Rough figures, taken from calculations and perturbed at random

compound	symmetry	case	method	remark	result
monoclinic ZrO2	P21/c	Sr on Zr's site next to a vacancy of O	approximate HSE	the host may rearrange around Sr_Zr–v_O(+2); the host may rearrange around Sr_Zr(0)	complex binding energy (isolated defects minus complex) for Sr_{Zr}^{0} + V_{O}^{+2} → (Sr_{Zr}-V_{O})^{+2} 1.25 eV
4H-silicon carbide	P63mc, hexagonal	B_{C}–C_{i} complex	approximate HSE	B_C–C_i(+3) has rearranged away from the named sites; B_C–C_i(+2) has rearranged away from the named sites	(+3/+2) defect level above the top of the valence band 0.71 eV